Estimated by a model fitted to DFT

| compound | functional | remark | result |
|---|---|---|---|
| monoclinic TaAs<sub>2</sub>(10-1) on cubic YZn(111) | ML-predicted r2SCAN+rVV10 | - | separation work 2.71 J/m² |
| interface between TiN(001) and LaOBr(001) | ML-predicted r2SCAN+rVV10 | this method failed a lab check: a work of adhesion's change between two substrates | ideal work of separation (W<sub>sep</sub>) 0.43 J/m² |
| trigonal Ni<sub>2</sub>In<sub>3</sub>(0001) on hexagonal MgB<sub>2</sub>(10-10) | ML-predicted r2SCAN+rVV10 | - | separation work 2.19 J/m² |
| rhombohedral KPrO<sub>2</sub>(10-14) on tetragonal CuGaS<sub>2</sub>(110) | ML-predicted r2SCAN+rVV10 | - | separation work 0.73 J/m² |
| tetragonal SnO<sub>2</sub>(110) on cubic PbTe(111) | ML-predicted r2SCAN+rVV10 | - | separation work 0.58 J/m² |
| tetragonal CsN<sub>3</sub>(112) on cubic RbCaF<sub>3</sub>(110) | ML-predicted r2SCAN+rVV10 | - | separation work 0.69 J/m² |
| Pnma Co2Si(101) on Pmmn Cu3Sn(001) | ML-predicted r2SCAN+rVV10 | - | separation work 3.16 J/m² |
| cubic HfN(100) on cubic NbRuSb(100) | ML-predicted r2SCAN+rVV10 | this method failed a lab check: work of separation | separation work 2.79 J/m² |
| P-3m1 ZrTe2(0001) on P-3m1 MgI2(0001) | ML-predicted r2SCAN+rVV10 | this method failed a lab check: work of separation | separation work 0.23 J/m² |
| A15 Nb<sub>3</sub>Au(110) on antifluorite Mg<sub>2</sub>Si(110) | ML-predicted r2SCAN+rVV10 | this method failed a lab check: work of separation | separation work 3.02 J/m² |
| cubic AuZn(111) on antiperovskite Na<sub>3</sub>OCl(100) | ML-predicted r2SCAN+rVV10 | this method failed a lab check: work of separation | separation work 1.42 J/m² |
| tetragonal TaP(103) on orthorhombic Ca<sub>2</sub>Ge(001) | ML-predicted r2SCAN+rVV10 | this method failed a lab check: work of separation | separation work 1.84 J/m² |
| CrB-type NiB(111) on rhombohedral Y<sub>2</sub>C(10-14) | ML-predicted r2SCAN+rVV10 | - | separation work 3.33 J/m² |
| tetragonal FeF<sub>2</sub>(101) on orthorhombic BaSiO<sub>3</sub>(001) | ML-predicted r2SCAN+rVV10 | - | separation work 1.01 J/m² |
| fluorite-type NiSi<sub>2</sub>(110) on orthorhombic ZrPtGe(100) | ML-predicted r2SCAN+rVV10 | - | separation work 3.42 J/m² |
| tetragonal Zr<sub>2</sub>Si(001) on fluorite-type PrH<sub>2</sub>(111) | ML-predicted r2SCAN+rVV10 | - | separation work 2.07 J/m² |